# Predictions of a model fitted to DFT for materials that may not exist

Mg₂Ti₇V₁₄Zn₁₇ in No. 123, (112) surface by an ML model of the study of adsorption in HSE06+D4 (starting from r2SCAN's structures) → H* adsorption energy ΔE_ads (hybrid DFT, HSE06+D4) -1.32 eV
Pt₂As in No. 141, (001) surface by ML-RPBE → energy of hydrogen adsorption with the revised Perdew–Burke–Ernzerhof (RPBE) functional -0.15 eV
InAlTe₃ in No. 9, (010) surface by ML-RPBE → energy of nitrogen adsorption with the revised Perdew–Burke–Ernzerhof (RPBE) functional 1.39 eV
LaCoO₃ in No. 62, (121) surface by an ML model of the study of adsorption in HSE06 (starting from r2SCAN's structures) → fluorine adsorption energy calculated with the HSE06 hybrid functional 0.19 eV
Nd3Mn4Sn4 in Immm, (112) surface by ML-RPBE → energy of nitrogen adsorption with the revised Perdew–Burke–Ernzerhof (RPBE) functional -0.50 eV
Nb₅Pt₄ in No. 87, (110) surface by ML-RPBE → ΔE_ads(CO) at the RPBE level -1.64 eV
InGaS2 in I-42d, (110) surface by an ML model of the study of adsorption in HSE06 (starting from r2SCAN's structures) → HSE06 adsorption energy of NH₃ -0.81 eV
Sr2ZnPdPt in P-6m2, (20-21) surface by an ML model of the study of adsorption in HSE06+D4 (starting from r2SCAN's structures) → H* adsorption energy ΔE_ads (hybrid DFT, HSE06+D4) -0.54 eV